Approximate values from a learned model for materials that may not exist

* monoclinic YCr₂AsO₈ in #8: ML-r²SCAN+U, with HSE06's ε∞ static relative permittivity 13
* Cs2NaCo(CN)6 in P21/c: ML-r2SCAN meta-GGA static relative permittivity 5.3
* triclinic SrAl₂GeS₆ in #1: ML-r2SCAN meta-GGA static relative permittivity 13
* monoclinic InGa₂GdO₆ in #8: ML-r2SCAN meta-GGA static relative permittivity 15
* MoSiP3O11 in C2/m: ML-r²SCAN+U and HSE06 static relative permittivity 5.2
* monoclinic Lu₃TaPAuO₁₁ in #8: ML-r2SCAN meta-GGA static relative permittivity 14
* PbAl2Sb2O7 in R32: ML-r2SCAN meta-GGA static relative permittivity 11
* hexagonal InGaO₃ in #194: ML-r2SCAN meta-GGA static relative permittivity 12
* rhombohedral Sn₃TeO₆ in #146: ML-r²SCAN+U and HSE06 static relative permittivity 16
* tetragonal La₂Si₂O₅Se₂ in #139: ML-r2SCAN meta-GGA static relative permittivity 13
* monoclinic Ba₂YGaS₅ in #15: ML-r²SCAN and r²SCAN+rVV10 static relative permittivity 12
* CsPrZnTe3 in Cmcm: ML-r²SCAN and r²SCAN+rVV10 static relative permittivity 12
* Ga7FeO12 in P-1: ML-r2SCAN meta-GGA static relative permittivity 12
* orthorhombic Al₂In₆Cu₂Se₁₆S₃ in #19: ML-r2SCAN meta-GGA static relative permittivity 13
* rhombohedral beryllium selenide (BeSe) in #160: ML-r²SCAN and r²SCAN+rVV10 static relative permittivity 7
* triclinic ScCrCl₃ in #2: ML-r²SCAN+U+rVV10 and HSE06 static relative permittivity 7